ML-r2SCAN gives Sc2Si2O7 (P21/c) (remark: without LO-TO splitting) a top optical phonon of 1146 cm-1.
ML-r2SCAN+rVV10 predicts that a-Zr$_{20.3}$Ta$_{10.3}$Ba$_{1.6}$O$_{67.8}$ (remark: a learned potential made the glass) has a formation energy of -3.45 eV/atom.
ML-r2SCAN+rVV10 predicts that RbNdSe$_{2}$(10$\bar{1}$1)/ScNiSb(110) (remark: this method failed a lab check) has a work of separation of 0.81 J/m².
ML-r2SCAN+rVV10 predicts that the LiAlI$_{4}$O$_{12}$ homobilayer (remark: this method failed a lab check) has a work of separation of 0.697 J/m².